Learned estimates of DFT results for known or invented materials (not calculations)

## BiInO3/KTaO3 on Y0.5Bi0.5GaO3(001)
an ML model of a dielectric-dependent hybrid + spin-orbit coupling results
remark: this method failed a lab check
ΔE_c (KTaO3 relative to BiInO3): -0.7 eV

## LaGaO3/LaScO3 heterojunction, strained to SrTi0.75Ge0.25O3 (001)
an ML model of a dielectric-dependent hybrid + spin-orbit coupling results
remark: this method failed a lab check
ΔE_c (LaScO3 relative to LaGaO3): 0.6 eV

## CaHf0.5Zr0.5O3/BaGe0.25Zr0.75O3 heterojunction, strained to SrZrO3 (001)
an ML model of a dielectric-dependent hybrid + spin-orbit coupling results
remark: this method failed a lab check
ΔE_c (BaZr0.75Ge0.25O3 relative to CaZr0.5Hf0.5O3): -0.8 eV

## KNb0.5Ta0.5O3/Sr0.5Pb0.5Hf0.5Ti0.5O3 heterojunction, strained to KNbO3 (001)
an ML model of a dielectric-dependent hybrid + spin-orbit coupling results
remark: this method failed a lab check
ΔE_c (Sr0.5Pb0.5Hf0.5Ti0.5O3 relative to KTa0.5Nb0.5O3): 1.1 eV

## Y0.5La0.5GaO3/NaNbO3 heterojunction, strained to SrTiO3 (001)
an ML model of a dielectric-dependent hybrid + spin-orbit coupling results
remark: this method failed a lab check
ΔE_c (NaNbO3 relative to La0.5Y0.5GaO3): -2.5 eV

## Pb0.5Sr0.5SnO3/LaYO3 heterojunction, strained to Sr0.5Pb0.5SnO3 (001)
an ML model of a dielectric-dependent hybrid + spin-orbit coupling results
remark: this method failed a lab check
ΔE_c (LaYO3 relative to Sr0.5Pb0.5SnO3): 3.2 eV

## BaHf0.5Sn0.5O3/PbSnO3 on Ba0.5Pb0.5Sn0.5Ti0.5O3(001)
an ML model of a dielectric-dependent hybrid + spin-orbit coupling results
remark: this method failed a lab check
ΔE_c (PbSnO3 relative to BaHf0.5Sn0.5O3): -2.8 eV

## β-Ga1.25Al0.75O3/β-Al0.5In0.25Ga1.25O3 heterojunction, strained to β-Al1.25Ga0.75O3 (001)
an ML model of a dielectric-dependent hybrid + spin-orbit coupling results
remark: this method failed a lab check
ΔE_c (β-Al0.5In0.25Ga1.25O3 relative to β-Al0.75Ga1.25O3): -0.6 eV

## β-AlGa0.75In0.25O3/β-Al0.75In0.5Ga0.75O3 heterojunction, strained to β-In0.5Ga1.5O3 (010)
an ML model of a dielectric-dependent hybrid + spin-orbit coupling results
remark: this method failed a lab check
ΔE_c (β-Al0.75In0.5Ga0.75O3 relative to β-AlIn0.25Ga0.75O3): -0.5 eV

## β-AlGaO3/β-Ga1.25Al0.75O3 heterojunction, strained to β-Al0.25In0.25Ga1.5O3 (−201)
an ML model of a dielectric-dependent hybrid + spin-orbit coupling results
remark: this method failed a lab check
ΔE_c (β-Al0.75Ga1.25O3 relative to β-AlGaO3): -0.2 eV

## YLuO3/KTaO3 heterojunction, strained to CaZrO3 (001)
an ML model of a dielectric-dependent hybrid + spin-orbit coupling results
remark: this method failed a lab check
ΔE_c (KTaO3 relative to YLuO3): -3.0 eV

## LaAl0.25Sc0.75O3/LaScO3 on AgNbO3(001)
an ML model of a dielectric-dependent hybrid + spin-orbit coupling results
remark: this method failed a lab check
ΔE_c (LaScO3 relative to LaAl0.25Sc0.75O3): -0.1 eV

## CaZrO3/La0.5Y0.5ScO3 on SrTiO3(001)
an ML model of a dielectric-dependent hybrid + spin-orbit coupling results
remark: this method failed a lab check
ΔE_c (La0.5Y0.5ScO3 relative to CaZrO3): 0.7 eV

## LaLu0.5Al0.5O3/BaSn0.5Hf0.5O3 heterojunction, strained to SrTiO3 (001)
an ML model of a dielectric-dependent hybrid + spin-orbit coupling results
remark: this method failed a lab check
ΔE_c (BaHf0.5Sn0.5O3 relative to LaAl0.5Lu0.5O3): -0.5 eV

## NaNbO3/LaY0.25Al0.75O3 heterojunction, strained to PbHfO3 (001)
an ML model of a dielectric-dependent hybrid + spin-orbit coupling results
remark: this method failed a lab check
ΔE_c (LaAl0.75Y0.25O3 relative to NaNbO3): 2.8 eV

## AgTaO3/BaGe0.25Ti0.75O3 heterojunction, strained to PbZr0.5Hf0.5O3 (001)
an ML model of a dielectric-dependent hybrid + spin-orbit coupling results
remark: this method failed a lab check
ΔE_c (BaTi0.75Ge0.25O3 relative to AgTaO3): -0.4 eV

## SrSnO3/KSb0.5Nb0.5O3 heterojunction, strained to CaSnO3 (001)
an ML model of a dielectric-dependent hybrid + spin-orbit coupling results
remark: this method failed a lab check
ΔE_c (KNb0.5Sb0.5O3 relative to SrSnO3): 0.3 eV

## Pb0.5Ba0.5HfO3/Na0.5Ag0.5Nb0.25Sb0.75O3 heterojunction, strained to LaAl0.25Y0.75O3 (001)
an ML model of a dielectric-dependent hybrid + spin-orbit coupling results
remark: this method failed a lab check
ΔE_c (Na0.5Ag0.5Nb0.25Sb0.75O3 relative to Ba0.5Pb0.5HfO3): -2.0 eV

## La0.5Y0.5ScO3/Ca0.5Pb0.5ZrO3 on CaTiO3(001)
an ML model of a dielectric-dependent hybrid + spin-orbit coupling results
remark: this method failed a lab check
ΔE_c (Ca0.5Pb0.5ZrO3 relative to La0.5Y0.5ScO3): -1.1 eV

## Ca0.5Sr0.5SnO3/Pb0.5Sr0.5HfO3 heterojunction, strained to LaScO3 (001)
an ML model of a dielectric-dependent hybrid + spin-orbit coupling results
remark: this method failed a lab check
ΔE_c (Sr0.5Pb0.5HfO3 relative to Sr0.5Ca0.5SnO3): 1.2 eV

## BiInO3/KTaO3 heterojunction, strained to BaTiO3 (001)
an ML model of a dielectric-dependent hybrid + spin-orbit coupling results
remark: this method failed a lab check
ΔE_c (KTaO3 relative to BiInO3): -0.6 eV

## AgNb0.75Ta0.25O3/SrSnO3 heterojunction, strained to SrSn0.75Ti0.25O3 (001)
an ML model of a dielectric-dependent hybrid + spin-orbit coupling results
remark: this method failed a lab check
ΔE_c (SrSnO3 relative to AgTa0.25Nb0.75O3): 0.7 eV

## Sr0.5Pb0.5Hf0.25Sn0.75O3/LaY0.5Ga0.5O3 heterojunction, strained to PrScO3 (001)
an ML model of a dielectric-dependent hybrid + spin-orbit coupling results
remark: this method failed a lab check
ΔE_c (LaGa0.5Y0.5O3 relative to Sr0.5Pb0.5Hf0.25Sn0.75O3): 2.0 eV

## β-In0.5Ga1.5O3/β-Ga2O3 on β-Al0.25In0.5Ga1.25O3(010)
an ML model of a dielectric-dependent hybrid + spin-orbit coupling results
remark: this method failed a lab check
ΔE_c (β-Ga2O3 relative to β-In0.5Ga1.5O3): 0.3 eV

## KTaO3/La0.5Y0.5Al0.75Sc0.25O3 heterojunction, strained to K0.5Ag0.5NbO3 (001)
an ML model of a dielectric-dependent hybrid + spin-orbit coupling results
remark: this method failed a lab check
ΔE_c (La0.5Y0.5Al0.75Sc0.25O3 relative to KTaO3): 3.0 eV

## β-Al0.5In0.25Ga1.25O3/β-In0.25Al0.75GaO3 heterojunction, strained to β-Al0.5Ga1.5O3 (001)
an ML model of a dielectric-dependent hybrid + spin-orbit coupling results
remark: this method failed a lab check
ΔE_c (β-Al0.75In0.25GaO3 relative to β-Al0.5In0.25Ga1.25O3): 0.3 eV

## Bi0.5La0.5InO3/Ba0.5Sr0.5Hf0.75Ti0.25O3 heterojunction, strained to SrTiO3 (001)
an ML model of a dielectric-dependent hybrid + spin-orbit coupling results
remark: this method failed a lab check
ΔE_c (Ba0.5Sr0.5Hf0.75Ti0.25O3 relative to La0.5Bi0.5InO3): -0.4 eV

## Bi0.5Y0.5ScO3/KNbO3 heterojunction, strained to BaSnO3 (001)
an ML model of a dielectric-dependent hybrid + spin-orbit coupling results
remark: this method failed a lab check
ΔE_c (KNbO3 relative to Y0.5Bi0.5ScO3): -1.8 eV

## β-Al0.5Ga1.5O3/β-Al1.25Ga0.75O3 on β-Ga2O3(−201)
an ML model of a dielectric-dependent hybrid + spin-orbit coupling results
remark: this method failed a lab check
ΔE_c (β-Al1.25Ga0.75O3 relative to β-Al0.5Ga1.5O3): 0.7 eV

## Sr0.5Pb0.5ZrO3/BiLuO3 on AgSbO3(001)
an ML model of a dielectric-dependent hybrid + spin-orbit coupling results
remark: this method failed a lab check
ΔE_c (BiLuO3 relative to Sr0.5Pb0.5ZrO3): -0.4 eV

## β-Ga1.25Al0.75O3/β-AlGaO3 heterojunction, strained to β-Al0.25In0.25Ga1.5O3 (010)
an ML model of a dielectric-dependent hybrid + spin-orbit coupling results
remark: this method failed a lab check
ΔE_c (β-AlGaO3 relative to β-Al0.75Ga1.25O3): 0.3 eV

## β-Al0.25In0.5Ga1.25O3/β-In0.5Al1.5O3 heterojunction, strained to β-Ga2O3 (−201)
an ML model of a dielectric-dependent hybrid + spin-orbit coupling results
remark: this method failed a lab check
ΔE_c (β-Al1.5In0.5O3 relative to β-Al0.25In0.5Ga1.25O3): 1.0 eV